Properties predicted by machine learning for materials that may not exist (not simulated directly)

| crystal | space group | method | remark | result |
|---|---|---|---|---|
| Cmc21 WP2(010) on C2/m Lu2Si2O7(110) | - | ML-r²SCAN+rVV10 | this method failed a lab check | ideal work of separation 0.6 J/m2 |
| IrRh4Pt | Cmmm | ML-r2SCAN meta-GGA | - | enthalpy of formation 0.0 eV atom⁻¹ |
| Cr3Si on CdTe(001) | - | ML-r²SCAN with HSE06 band edges | this method failed a lab check | electron barrier height 0.5 eV |
| ZnBa3O4 | R-3c | ML-r2SCAN meta-GGA | without LO-TO splitting | top zone-centre optical mode 575 cm^-1 |